Machine-learning estimates for materials that may not exist (not calculations)

Calculations on orthorhombic Au₂O₉Y₄ [No. 60] with ML-HSE06 yield a predicted band gap of 3.72 eV.
Calculations on orthorhombic N₄ScSr₃Y [No. 52] with ML-HSE06 yield a predicted band gap of 2.30 eV.
Calculations on tetragonal KRb₂S₄Sb [No. 121] with ML-HSE06 yield a predicted band gap of 3.45 eV.
Calculations on SrAg2CoSb2O8 [P-1] with ML-HSE06 yield a predicted band gap of 1.63 eV.
With ML-HSE06, we obtain for rhombohedral ClCs₃GeO₃ [No. 167] a predicted band gap of 5.05 eV.
Calculations on monoclinic CrLiMo₂O₈ [No. 15] with ML-HSE06 yield a predicted band gap of 3.73 eV.
Calculations on triclinic Cu₁₅K₂O₄₂Rb₄Si₁₂ [No. 2] with ML-HSE06 yield a predicted band gap of 3.70 eV.
Calculations on rhombohedral AsBaLi₂Sb [No. 160] with ML-HSE06 yield a predicted band gap of 0.42 eV.
With ML-HSE06+D3, we obtain for CaSc4(OH)2S4 [P-3m1] a predicted band gap of 2.64 eV.
Calculations on trigonal Br₆CuGe₂ [No. 147] with ML-HSE06 yield a predicted band gap of 1.53 eV.
Calculations on Au2Al2Te3S [C2] with ML-HSE06 yield a predicted band gap of 1.59 eV.
Calculations on Cs2ReO3Cl3 [Pnma] with ML-HSE06 yield a predicted band gap of 3.64 eV.
Calculations on triclinic AgCsSe₃Sn [No. 1] with ML-HSE06 yield a predicted band gap of 2.00 eV.
Calculations on triclinic Cl₁₂InNaNbP [No. 2] with ML-HSE06 yield a predicted band gap of 2.80 eV.
Calculations on trigonal S₂Sn₃Te₄ [No. 156] with ML-HSE06 yield a predicted band gap of 0.04 eV.
With ML-HSE06, we obtain for C10H5Cl2NO2 [P-1] a predicted band gap of 3.23 eV.
Calculations on triclinic C₁₄H₁₃Ni₃O₄S₂ [No. 2] with ML-HSE06 yield a predicted band gap of 2.37 eV.
Calculations on monoclinic Cr₇Nd₈O₂₄Os [No. 14] with ML-HSE06 (remark: 4f levels left out) yield a predicted band gap of 1.92 eV.
Calculations on tetragonal AlCuSe₄Sn₂ [No. 82] with ML-HSE06+D3 yield a predicted band gap of 1.15 eV.
Calculations on monoclinic AgAs₂LiMo₄S₆ [No. 9] with ML-HSE06 yield a predicted band gap of 1.34 eV.
With ML-HSE06, we obtain for hexagonal BeCsSb [No. 194] a predicted band gap of 1.40 eV.
With ML-HSE06, we obtain for LiAuSb2 [Pna21] a predicted band gap of 0.52 eV.
With ML-QSGW, we obtain for monoclinic CH₄LiO₃P [No. 14] a predicted band gap of 10.80 eV.
Calculations on monoclinic Cl₄CsLiZn [No. 11] with ML-HSE06 yield a predicted band gap of 6.12 eV.